Task: estimate the ML-r²SCAN result for Bi2 Si1 Zr1 (R-3m, rhombohedral).
Answer: bulk/shear modulus ratio 1.9

Task: estimate the ML-r2SCAN+rVV10 shifted to the HSE06 gap result for Mg1 S2 Se1 Zn2 (Cmc21, orthorhombic).
Answer: direct-transition absorption onset at α = 10 × 10⁴ cm⁻¹ 4.5 eV

Task: estimate the ML-r²SCAN result for Cr1 F1 O4 Sm1 (C2/m, monoclinic).
Answer: electron Fröhlich coupling constant 5

Task: estimate the ML-r2SCAN with HSE06's shift result for a-Sn0.66In0.23Si0.11Ox (remark: a learned potential made the glass; this method failed a lab check).
Answer: n(633 nm) 2.02